Rough figures, taken from calculations and perturbed at random

Compound, Space group, System, Method, Remark, Result
wurtzite AlN, -, Ge_Al-Hf_Al associate, approximate HSE06, -, binding energy (positive if they attract) (between neutral defects) 1.74 eV
SiGe, F-43m, "migration of the Al interstitial, ordered zinc-blende, 1+ charge state", approximate HSE06, "At the highest saddle the closed shell isn't the lowest electronic state; If the spin changes on the way, to 2 unpaired electrons, the barrier in r2SCAN could be as low as 1.22 eV", migration barrier (in all three dimensions) 1.18 eV